# Neural-network predictions for possibly hypothetical materials

When vacancy-mediated O self-diffusion in ZnO (P4/mbm, No. 127) (ion charge: -2, path: the easiest) is calculated with ML-r2SCAN+rVV10 on a learned potential's paths, the migration energy ΔEm is 1.27 eV.

When Al₆RbSi₂F₂₇ (P6̄m2, No. 187) is calculated with ML-r2SCAN meta-GGA (remark: without LO-TO splitting), the highest Γ-point phonon frequency is 908 cm^-1.

When GaCu₂SbS₄ (Pmn2₁, No. 31) is calculated with ML-HSE06 hybrid DFT, the ε∞ is 8.0.

We ran ML-r2SCAN+rVV10 on Mo(110) on KCl(110) (rock salt type) (remark: this method failed a lab check) and found that its work of separation is 0.55 J/m^2.

We ran ML-DD-RSH-CAM on As on Ba's site in BaAs (P-62m) (remark: further charges may be stable) and found that its (1+/0) thermodynamic transition level above the valence band edge is 0.46 eV.

When AlAs0.1875Sb0.8125/In0.1875Al0.8125As0.1875Sb0.8125 on InAs(001) is calculated with ML-HSE06 + SOC (remark: this method failed a lab check), the valence band offset (first layer relative to the second layer) is -0.11 eV.

We ran ML-r2SCAN+U on CrYW2O6 (R3) (at 300 K) and found that its lattice thermal conductivity κl in the absence of isotopic disorder is 10.1 W/(m K).

We ran ML-r2SCAN meta-GGA on Li₇AsSe₄S₂ (P2₁3, No. 198) and found that its estimated band gap is 1.78 eV.